# Values estimated by a neural network (not first-principles results)

B7Ba2Mo2Na3O20 in No. 2 by ML-r2SCAN → effective mass (holes) 15.0 m₀
Pt3Si7 in No. 82, (110) surface by ML-r2SCAN → E_vac − E_F 4.76 eV